Task: estimate the ML-r2SCAN meta-GGA result for the (100) surface of Ca3Re3N (Fd-3m).
Answer: γ_surf 1.1 J m⁻²

Task: estimate the ML-r2SCAN meta-GGA result for CuPt3O4 (copper platinum oxide) (Cmmm).
Answer: bulk modulus 199 GPa

Task: estimate the ML-r²SCAN+rVV10 result for K8H3Cl4F (R-3m).
Answer: hole effective mass mh* 17 m_e

Task: estimate the ML-r²SCAN+rVV10 result for orthorhombic CaTi2O4(001)/cubic HfW2(111) (remark: this method failed a lab check).
Answer: W_sep 3.5 J m⁻²

Q: What does ML-r2SCAN meta-GGA give for the (001) surface of NaUVGeO8 (P21/c)?
A: The E_vac − E_VBM is 7.4 eV.

Task: estimate the ML-r2SCAN meta-GGA result for the (10-14) facet of TmVO2 (thulium vanadium oxide) (R-3m).
Answer: ΔE_ads(CH3) at the r²SCAN level 0.1 eV

Task: estimate the ML-r2SCAN meta-GGA result for LaHgNb2O7Cl (Pbam).
Answer: hole effective mass mh* 3.1 m_e

Q: What does ML-r2SCAN meta-GGA give for a-SiO2 with a Ni3Mo metal gate (remark: a learned potential made the glass; this method failed a lab check)?
A: The EWF is 4.4 eV.

Q: What does ML-r²SCAN with HSE06 band edges give for ZrCo2 deposited on GaN(0001) (remark: this method failed a lab check)?
A: The Schottky barrier Φn is 0.7 eV.

Task: estimate the ML-r2SCAN meta-GGA result for K3ScIn2O6 (potassium scandium indium oxide) (C2/m) (remark: without LO-TO splitting).
Answer: highest optical phonon frequency at Γ 536 cm^-1

Task: estimate the ML-r²SCAN+rVV10 result for AlSn2Se (aluminum tin selenide) (P-3m1).
Answer: estimated energy band gap 0.0 eV

Q: What does ML-r²SCAN+rVV10 give for cubic BaNbO3(100)/tetragonal Ba2TiSi2O8(100) (remark: this method failed a lab check)?
A: The W_sep is 1.2 J m⁻².

Task: estimate the ML-r2SCAN meta-GGA result for intermetallic PtTa5Al2 (P4/mmm).
Answer: ρ(300 K) 46 uOhm cm

Task: estimate the ML-r²SCAN+rVV10 result for Tl2P2S3Cl4O (C2/c).
Answer: electron effective mass m* 1.6 m_e

Task: estimate the ML-r2SCAN meta-GGA result for Zn7MnAl8Si8N24 (Cm).
Answer: bulk modulus 211 GPa

Q: What does ML-r2SCAN meta-GGA give for the (0001) facet of MnTiO3 (manganese titanate) (P-3)?
A: The E_vac − E_VBM is 4.3 eV.

Task: estimate the ML-r2SCAN meta-GGA result for intermetallic Y4ZnIn (P4/mmm).
Answer: unscreened plasma frequency 2.6 eV

Q: What does an ML model of a learned potential give for amorphous Y64Si36 oxynitride with 36% N?
A: The mass density is 4.5 g/cm³.

Q: What does ML-DFT (PBEsol) give for ScTa6AsC2S6 (Cm)?
A: The heat of formation is -1.1 eV/atom.

Q: What does ML-RPBE give for the (211) facet of Mg4PdIn6As6 (magnesium palladium indium arsenide) (Im-3m)?
A: The E_ads(O) from RPBE is -0.3 eV.

Q: What does ML-r²SCAN+rVV10 give for rhombohedral MgTiO3(0001)/hexagonal Al5C3N(0001) (remark: this method failed a lab check)?
A: The W_sep is 1.1 J m⁻².

Task: estimate the ML-r2SCAN meta-GGA result for Sr4In2O (strontium indium oxide) (Pmma).
Answer: unscreened plasma frequency 2.0 eV

Task: estimate the ML-r2SCAN meta-GGA result for intermetallic In5Rh2(71-1) surface (C2/c).
Answer: γ_surf 0.9 J m⁻²

Task: estimate the ML-r2SCAN meta-GGA result for Zn in the Ag matrix (T = 600 K).
Answer: Gibbs free energy of grain boundary segregation -0.1 eV